Estimated by a model fitted to DFT

{"compound": "Zr₃AlN (001) with a NbGe₂ (0001) overlayer", "method": "estimated r²SCAN+rVV10", "work of separation [J/m²]": 3.2}
{"compound": "P63/mmc Nd(0001) on Pm-3m TiTc(100)", "method": "estimated r²SCAN+rVV10", "work of separation [J/m²]": 3.78}
{"compound": "Im-3m K(100) on Pm-3m ErMg(100)", "method": "estimated r²SCAN+rVV10", "work of separation [J/m²]": 0.73}
{"compound": "SrZnF₄ (101) with a CuInS₂ (101) overlayer", "method": "estimated r²SCAN+rVV10", "work of separation [J/m²]": 0.92}
{"compound": "Cmcm ZrSi(001) on P63/mmc Hf(10-10)", "method": "estimated r²SCAN+rVV10", "work of separation [J/m²]": 3.71}
{"compound": "GeSe (001) with a TiSi₂ (010) [Cmcm] overlayer", "method": "estimated r²SCAN+rVV10", "remark": "this method failed a lab check: work of separation", "work of separation [J/m²]": 1.65}
{"compound": "CuInS₂ (110) with a Zr₅Te₄ (100) overlayer", "method": "estimated r²SCAN+rVV10", "remark": "this method failed a lab check: work of separation", "work of separation [J/m²]": 1.05}
{"compound": "ZrC (100) with an Ag (110) overlayer", "method": "estimated r²SCAN+rVV10", "work of separation [J/m²]": 1.56}
{"compound": "LiI (100) with a CoSn₂ (101) overlayer", "method": "estimated r²SCAN+rVV10", "remark": "this method failed a lab check: work of separation", "work of separation [J/m²]": 0.25}
{"compound": "Bi (0001) on SiO₂ (111) (α-cristobalite structure)", "method": "estimated r²SCAN+rVV10", "remark": "this method failed a lab check: a work of adhesion's change between two substrates", "work of separation [J/m²]": 0.3}
{"compound": "InP (111)B with a PtGe₂ (110) overlayer", "method": "estimated r²SCAN+rVV10", "remark": "this method failed a lab check: work of separation", "work of separation [J/m²]": 1.38}
{"compound": "Sb₂Se₃ (100) with a SnSe (010) [Cmcm] overlayer", "method": "estimated r²SCAN+rVV10", "work of separation [J/m²]": 0.31}
{"compound": "SrNbO₃ (010) with a FePt (100) overlayer", "method": "estimated r²SCAN+rVV10", "work of separation [J/m²]": 3.48}
{"compound": "ZnSnAs₂ (110) with a MnBi (101̄0) overlayer", "method": "estimated r²SCAN+rVV10", "remark": "this method failed a lab check: work of separation", "work of separation [J/m²]": 1.27}
{"compound": "Hf (0001) on NbN (110) (rock salt type)", "method": "estimated r²SCAN+rVV10", "remark": "this method has passed no lab check, and failed one on pairs that react", "work of separation [J/m²]": 4.25}
{"compound": "SiO₂ (110) [I4̄2d] with a Cu (111) overlayer", "method": "estimated r²SCAN+rVV10", "remark": "this method failed a lab check: work of separation", "work of separation [J/m²]": 1.19}